Rough figures, taken from calculations and perturbed at random

approximate HSE06 predicts that the N_O-V_O pair in monoclinic HfO2 (space group P21/c) has a binding energy (positive if they attract) (N_O(-1) + v_O(+2) → N_O–v_O(+1)) of 1.52 eV.